- GaSi3C3N (C2221), interstitial H: an ML model of the study of a defect (r2SCAN, against HSE06's band edges) (remark: further charges may be stable) defect formation energy at mid-gap under the most favorable growth conditions 2.02 eV
- Ca1 P2 Sr2 (Ibam, #72), barium at the strontium position (Ba(Sr)), under the most favorable growth conditions for the defect: ML-r2SCAN+rVV10 with HSE06 band edges (remark: further charges may be stable) ΔHf (EF = E_VBM + Eg/2) 0.35 eV
- K1 La1 Na1 Nb1 O5 (P4/nmm, #129), chlorine at the oxygen position (Cl(O)), under the most favorable growth conditions for the defect: ML-r2SCAN with HSE06 band edges (remark: further charges may be stable) ΔHf (EF = E_VBM + Eg/2) 0.68 eV
- Ba1 O8 Te3 (C2/c, #15), potassium at the barium position (K(Ba)), under the most favorable growth conditions for the defect: ML-r2SCAN with HSE06 band edges (remark: further charges may be stable) ΔHf (EF = E_VBM + Eg/2) 0.21 eV
- thallium(III) phosphate (TlPO₄) (P2/c, #13), antisite thallium on the phosphorus sublattice (Tl(P)), under the most favorable growth conditions for the defect: ML-r2SCAN with HSE06 band edges (remark: further charges may be stable) ΔHf (EF = E_VBM + Eg/2) 4.81 eV
- Ag1 B1 Hg2 Se4 (Pmn2₁, #31), missing selenium atom (v(Se)), under the most favorable growth conditions for the defect: ML-r2SCAN+rVV10 with HSE06 band edges (remark: further charges may be stable) ΔHf (EF = E_VBM + Eg/2) 0.82 eV
- Br6 Eu4 O1 (P6₃mc, #186), missing oxygen atom (v(O)), under the most favorable growth conditions for the defect: ML-r2SCAN with HSE06 band edges (remark: further charges may be stable) ΔHf (EF = E_VBM + Eg/2) 0.68 eV
- Rb1 S1 Tl1 (Pnma, #62), interstitial hydrogen atom (Hᵢ), under the most favorable growth conditions for the defect: ML-r2SCAN+rVV10 with HSE06 band edges (remark: further charges may be stable) ΔHf (EF = E_VBM + Eg/2) 1.31 eV
- Sr2InO3F (P4/nmm), Sr vacancy, in the growth that favours it most: ML-r2SCAN with HSE06 band edges (remark: further charges may be stable) ΔHf (EF = E_VBM + Eg/2) 1.11 eV
- Na3 O8 Sn1 Tl3 (R-3m, #166), germanium at the tin position (Ge(Sn)), under the most favorable growth conditions for the defect: ML-r2SCAN with HSE06 band edges (remark: further charges may be stable) ΔHf (EF = E_VBM + Eg/2) 0.45 eV
- hafnium disulfide (HfS₂) (R-3m, #166), aluminum at the hafnium position (Al(Hf)), under the most favorable growth conditions for the defect: ML-r2SCAN+rVV10 with HSE06 band edges (remark: further charges may be stable) ΔHf (EF = E_VBM + Eg/2) 0.93 eV
- Cu6 Nb1 Se8 Ta1 (F-43m, #216), tungsten at the niobium position (W(Nb)), under the most favorable growth conditions for the defect: ML-r2SCAN with HSE06 band edges (remark: further charges may be stable) ΔHf (EF = E_VBM + Eg/2) 0.25 eV
- boron nitride (BN) (P6₃mc, #186), iodine at the nitrogen position (I(N)), under the most favorable growth conditions for the defect: ML-r2SCAN with HSE06 band edges (remark: further charges may be stable) ΔHf (EF = E_VBM + Eg/2) 8.62 eV
- BiNbO4 (Pnna), Sn on Bi's site: an ML model of the study of a defect (r2SCAN, against HSE06's band edges) (remark: further charges may be stable) defect formation energy at mid-gap under the most favorable growth conditions 1.05 eV
- Al2 Be1 Ga2 O7 (I4/mmm, #139), lithium at the beryllium position (Li(Be)): an ML model of the study of a defect (r2SCAN, against HSE06's band edges, with one trapped carrier's self-interaction removed) (remark: further charges may be stable) defect formation energy at mid-gap under the most favorable growth conditions 0.40 eV
- tetragonal LaBiOS₂, interstitial nitrogen atom (Nᵢ): an ML model of the study of a defect (r2SCAN+rVV10, against HSE06's band edges) (remark: further charges may be stable) defect formation energy at mid-gap under the most favorable growth conditions 3.22 eV